Estimated by a model fitted to DFT

| Crystal | Space group | System | Theory | Remark | Result |
|---|---|---|---|---|---|
| HfO2 | Pca21 | La on Hf's site next to a vacancy of Hf | ML-estimated HSE06 | shallow levels aren't counted | charge-state transition level (0/−) referenced to the VBM 1.11 eV |
| hafnon (HfSiO4) | - | nearest-neighbor Na_Si–Sn_Si pair | ML-predicted HSE06 | shallow levels aren't counted | charge-state transition level (+/0) referenced to the VBM 1.21 eV |
| 4H-SiC | P63mc | vanadium (V, which isn't a vacancy) on Si's site next to interstitial vanadium (V, which isn't a vacancy) | ML-estimated HSE06 | shallow levels aren't counted | charge-state transition level (+/0) referenced to the VBM 1.74 eV |
| corundum (Al2O3) | - | nearest-neighbor Si_Al–Co_i pair | estimated HSE06 | shallow levels aren't counted | charge-state transition level (4+/3+) referenced to the VBM 0.58 eV |
| hexagonal La2O3 | - | nearest-neighbor C_La–V_O pair | ML-estimated HSE06 | shallow levels aren't counted | charge-state transition level (3+/+) referenced to the VBM 3.73 eV |
| β-Ga2O3 | - | nearest-neighbor Ni_Ga–S_O pair | estimated HSE06 | shallow levels aren't counted | charge-state transition level (3+/+) referenced to the VBM 1.52 eV |
| monoclinic ordered Hf0.5Zr0.5O2 | #7 | nearest-neighbor O_Hf–Y_Hf pair, chemically ordered alloy | estimated HSE06 | shallow levels aren't counted | charge-state transition level (3−/4−) referenced to the VBM 4.35 eV |
| monoclinic ZrO2 | #14 | nearest-neighbor Ga_O–O_i pair | surrogate HSE06 | shallow levels aren't counted | charge-state transition level (+/−) referenced to the VBM 3.3 eV |
| wurtzite AlN | #186 | nearest-neighbor As_N–Li_Al pair | estimated HSE06 | shallow levels aren't counted | charge-state transition level (0/−) referenced to the VBM 2.23 eV |
| zinc-blende GaAs | F-43m | Al on Ga's site next to Ta on Ga's site | ML-HSE06 | shallow levels aren't counted | charge-state transition level (2+/+) referenced to the VBM 0.59 eV |
| alpha-GaN | - | nearest-neighbor C_Ga–Na_Ga pair | estimated HSE06 | shallow levels aren't counted | charge-state transition level (2+/+) referenced to the VBM 0.02 eV |
| bixbyite In2O3 | - | nearest-neighbor V_In–Cu_i pair | ML-HSE06 | shallow levels aren't counted | charge-state transition level (0/−) referenced to the VBM 1.84 eV |